CdInAsS [R3m], Mn on In's site / ML-DFT-HSE06 (remark: further charges may be stable) / E(0/+) - E$_{VBM}$: 0.01 eV
AlAs [F-43m], Si on Al's site / ML-r2SCAN with HSE06 band edges (remark: further charges may be stable) / E(0/+) - E$_{VBM}$: 2.00 eV
Ga$_{3}$InN$_{4}$ [Cm, #8], Sn substituting for In / ML-DFT-HSE06 (remark: further charges may be stable) / E(0/+) - E$_{VBM}$: 2.17 eV
Y3Au3Sb4 [I-43d], interstitial H / ML-r2SCAN with HSE06 band edges (remark: further charges may be stable) / E(0/+) - E$_{VBM}$: 0.91 eV
CdAg$_{2}$GeS$_{4}$ [Pmn2$_{1}$, #31], Pm substituting for Cd / ML-r2SCAN with HSE06 band edges (remark: further charges may be stable; 4f levels left out) / E(0/+) - E$_{VBM}$: 1.73 eV
GeO$_{2}$ [P4$_{2}$/mnm, #136], F substituting for O / ML-DFT-HSE06 (remark: further charges may be stable) / E(0/+) - E$_{VBM}$: 3.78 eV
AlGaAg$_{2}$O$_{4}$ [P-3m1, #164], Ge substituting for Ga / ML-DFT-HSE06 (remark: further charges may be stable) / E(0/+) - E$_{VBM}$: 2.39 eV
AlF$_{3}$ [Cmcm, #63], Ga substituting for Al / ML-DFT-HSE06 (remark: further charges may be stable) / E(0/+) - E$_{VBM}$: 1.56 eV
BiCaO$_{2}$I [I4mm, #107], O vacancy defect / ML-r2SCAN with HSE06 band edges (remark: further charges may be stable) / E(0/+) - E$_{VBM}$: 2.09 eV
Al$_{2}$SrO$_{4}$ [P2$_{1}$, #4], Hf substituting for Al / ML-r2SCAN with HSE06 band edges (remark: further charges may be stable) / E(0/+) - E$_{VBM}$: 5.63 eV
HgAg$_{2}$SiS$_{4}$ [Pmn2$_{1}$, #31], Co substituting for Si / ML-DFT-HSE06 (remark: further charges may be stable) / E(0/+) - E$_{VBM}$: 0.01 eV
HgCuAgSiSe$_{4}$ [I-4, #82], Sn substituting for Cu / ML-DFT-HSE06 (remark: further charges may be stable) / E(0/+) - E$_{VBM}$: 0.85 eV
Sb$_{2}$Te$_{2}$S [R-3m, #166], F substituting for S / ML-DFT-HSE06 (remark: further charges may be stable) / E(0/+) - E$_{VBM}$: 0.44 eV
ZrI2 [P21/m], Te on I's site / ML-r2SCAN+rVV10 with HSE06 band edges (remark: further charges may be stable) / E(0/+) - E$_{VBM}$: 0.07 eV
RhSbSe [P213], Cl on Se's site / ML-DD-RSH-CAM (remark: further charges may be stable) / E(0/+) - E$_{VBM}$: 1.05 eV
Bi2Al4O9 [Pbam], Te on Bi's site / ML-r2SCAN with HSE06 band edges (remark: further charges may be stable) / E(0/+) - E$_{VBM}$: 2.87 eV